compound; theory; remark; work of separation [J/m²]
Rh(001) bonded to CaCO₃(101̄4); ML-r2SCAN+rVV10; this method failed a lab check; 0.9
Rh(001) bonded to YVO₄(110); ML-r2SCAN+rVV10; this method failed a lab check; 1.3
NiAl(110) bonded to Sr-terminated SrZrO₃(010); ML-r2SCAN+rVV10; this method failed a lab check; 1.1
Zn(0001) bonded to NiGe(111); ML-r2SCAN+rVV10; this method failed a lab check; 1.6
Pd(001) bonded to ZrC(001); ML-r2SCAN+rVV10; this method failed a lab check; 3.3
Pd(001) on MgTiO3(0001) (ilmenite structure); ML-r2SCAN+rVV10; this method failed a lab check; 1.0
Cu(111) bonded to LaInO₃(100); ML-r2SCAN+rVV10; this method failed a lab check; 1.4
CoAl(110) on HfSiO4(101) (zircon structure); ML-r2SCAN+rVV10; this method failed a lab check; 1.4
Al₃Sc(111) bonded to Ga-terminated Ti₂GaC(0001); ML-r2SCAN+rVV10; this method failed a lab check; 2.4
Pb(111) bonded to TiAl-terminated Ti₃AlN(111); ML-r2SCAN+rVV10; this method failed a lab check; 2.2
Pt(001) bonded to Li₂SiO₃(100); ML-r2SCAN+rVV10; this method failed a lab check; 0.7
Co(0001) bonded to YAlO₃(100); ML-r2SCAN+rVV10; this method failed a lab check; 1.4
Sr(001) bonded to C-terminated Ti₃AlC(111); ML-r2SCAN+rVV10; this method failed a lab check; 2.0
CoAl(110) bonded to α-cristobalite-structured SiO₂(101); ML-r2SCAN+rVV10; this method failed a lab check; 0.2
TiN(001) bonded to BaO(001); ML-r2SCAN+rVV10; this method failed a lab check; 0.7
Ni(111) bonded to SrO-terminated SrTiO₃(001); ML-r2SCAN+rVV10; this method failed a lab check; 1.0
Cr(110) bonded to TaB(111); ML-r2SCAN+rVV10; this method failed a lab check; 4.6
Pd(111) bonded to ε-TaN-structured TaN(112̄0); ML-r2SCAN+rVV10; this method failed a lab check; 2.6
TiN(001) bonded to Li₂SiO₃(100); ML-r2SCAN+rVV10; this method failed a lab check; 0.6
Bi(0001) bonded to YF₃(111); ML-r2SCAN+rVV10; this method failed a lab check; 0.3
Cd(0001) bonded to Ta₂C(0001); ML-r2SCAN+rVV10; this method failed a lab check; 2.9
K(110) bonded to ε-TaN-structured TaN(101̄1); ML-r2SCAN+rVV10; this method failed a lab check; 1.0
Bi(0001) bonded to La₂SiO₅(1̄01); ML-r2SCAN+rVV10; this method failed a lab check; 0.4
CuZn(110) bonded to corundum-structured Al₂O₃(011̄2); ML-r2SCAN+rVV10; this method failed a lab check; 1.0
Mg(0001) on YF3(010) (β-YF3 structure); ML-r2SCAN+rVV10; this method failed a lab check; 0.3
Y(0001) on Hf-ended SrHfO3(010) (orthorhombic perovskite structure); ML-r2SCAN+rVV10; this method failed a lab check; 2.0
Ag(001) on V2C(111) (ζ-Fe2N structure); ML-r2SCAN+rVV10; this method failed a lab check; 2.4
Pt(111) bonded to VB(101); ML-r2SCAN+rVV10; this method failed a lab check; 4.6
Tl(0001) on BiOCl(001) (matlockite structure); ML-r2SCAN+rVV10; this method failed a lab check; 0.3
Pt₃Sn(111) bonded to ZrSiO₄(101); ML-r2SCAN+rVV10; this method failed a lab check; 1.3
Pt(111) bonded to NiSi₂(110); ML-r2SCAN+rVV10; this method failed a lab check; 4.2
In(101) on Si-ended La2SiO5(010) (X1 oxyorthosilicate structure); ML-r2SCAN+rVV10; this method failed a lab check; 0.6